Surrogate-model predictions

InGaZnO4 in P2/m, K on In's site next to a vacancy of Zn, an ordered alloy by ML-HSE06 -> binding energy for all-neutral constituents 2.23 eV
β-Ga2O3, Re atom occupying a Ga site beside Be on the Ga site by surrogate HSE06 -> binding energy (positive if they attract) (Fermi level at the conduction band's bottom) 0.11 eV
HfO2 in Pca21, complex of an extra Cr atom between lattice sites and Mo substituting for Hf at nearest-neighbour separation by estimated HSE06 -> energy gain upon Mo_Hf(-1) + Cr_i(0) → Mo_Hf–Cr_i(-1) 0.94 eV
4H-SiC, complex of a P atom occupying a Si site and a Be atom at an interstitial site by ML-estimated HSE06 -> charge-neutral pair binding energy 0.29 eV